Estimates, from a fitted model

Columns: ML-estimated band gap [eV]; ML-estimated volume per atom [Å³]; ML-estimated thermal conductivity k [W/(m K)]
Cs2La2Sb2Se9: 1.62 32.3 0.54
Al3Ge2I17: 2.22 42.5 0.62
Na3SH0.8Rb0.2 (space group Pnma): 3.80 20.1 1.78
Hf2C0.99F0.01N4: 3.26 12.40 4.75
CsMgBi: 0.18 37.7 1.97
Zr3ErInMo8O33: 3.33 16.55 2.27
LiGdV4O12: 2.76 13.18 2.62
Al4CoNiO8: 3.50 9.42 6.0
Li0.22Cu1.78SnS3: 1.00 20.1 1.70
HCBr2O: 3.51 19.05 1.22
Fe4Ti0.99Mn0.01Se4O4: 0.52 16.16 2.36
O2HP (space group F-43m): 7.47 13.16 4.28
La3GaCuTe7: 0.96 31.0 0.77
LiMgAs0.06P0.94: 2.08 18.26 5.9
ZnAl4Sb4Se (space group R3m): 1.65 27.7 8.6
Sr2SmAlTe5 (space group Cmc21): 1.49 33.2 0.64
In2Sb4Pb4S13: 1.47 24.7 0.63
Na7Zn0.04Co1.96O6: 0.58 14.49 2.75
GdScSe3: 1.24 24.2 1.20
Mo0.99Nb0.01S2: 1.85 17.66 78
Y2C3N6: 4.11 14.42 6.7
Rb3Nb2N0.04P0.96O11: 3.46 16.69 1.05
NaGaSe2: 2.93 24.2 1.62
RbPNiS4: 1.76 24.1 1.53
Rb2Zn6S7: 3.50 22.9 1.95
Cs6In6Si3PbS19: 3.00 29.2 0.60
Sb2Mg5Au3O11F3: 2.63 12.10 3.18
Zn0.85Cd0.15MoN2: 1.26 10.32 13.5
Mn15C26: 1.68 9.67 19.9
Dy0.4Er0.6PO4: 8.01 12.02 5.6
Cs3Ti3Sb4: 0.53 34.8 1.31
Na8Be5Dy5.92Lu0.08O18: 5.38 12.42 2.45